Estimates, from a fitted model

Columns: ML-estimated band gap [electronvolts]; ML-estimated heat of formation [eV/at.]; ML-estimated volume per atom [Å³]; ML-estimated tensile modulus [GPa]; ML-estimated Debye temperature [K]
BaCu3Sn4O12 2.18, -1.79, 11.64, 218, 510
Sn0.19Ca0.81Se 2.11, -1.85, 26.2, 78, 280
BaTm1.8Lu0.2S4 2.77, -2.41, 24.9, 87, 270
K0.8Rb0.2CdC3S3N3 (P21/c, No. 14) 3.95, -0.11, 21.0, 16.8, 180
CeCd3As3 0.39, -0.58, 25.0, 74, 220
SrCr3.76Ba0.24S8 1.07, -1.17, 18.91, 92, 340
Na2.91K0.09TlO2 2.22, -1.24, 17.59, 41.0, 250
Br1 S1 Sc1 3.07, -2.12, 25.3, 44.8, 240
Ag4 Pt1 S7 Si2 1.93, -0.48, 20.4, 46.3, 210
CsPCu0.2Pb0.8S4 2.03, -0.76, 28.3, 24.7, 160
Li0.99AlB14N0.01 (Imma, No. 74) 1.77, -0.19, 7.72, 413, 1200
Ba1 Cu2 S4 Si1 3.16, -1.12, 20.9, 79, 320
TlCu1.8Fe0.2Se2 0.74, -0.27, 21.4, 41.0, 160
Ba2Lu0.95Y0.05TaO6 (Fm-3m, No. 225) 4.58, -3.51, 14.78, 225, 420
Mg2GeTe0.4Se3.6 1.88, -0.95, 25.5, 48.4, 230
Nd2Zr0.2Hf1.8O7 4.92, -3.84, 13.75, 230, 460
La4Sn3O12 4.34, -3.01, 13.90, 199, 450
Cs2SnBr1.74Cl4.26 3.87, -1.70, 32.3, 14.1, 130
As1 Cs1 O4 Sr1 5.32, -2.40, 17.58, 65, 290
Ba1 N7 Y1 Zr4 2.13, -1.77, 14.24, 254, 510
C0.9Si0.1 4.38, 0.07, 6.64, 881, 1800
Zn0.03Cu0.97Te2In 1.00, -0.33, 29.5, 52, 200
Sr(InSe2)2 2.38, -1.14, 28.9, 44.9, 200
Cs3Bi1.22Sb0.78Br9 2.40, -1.32, 38.5, 18.4, 130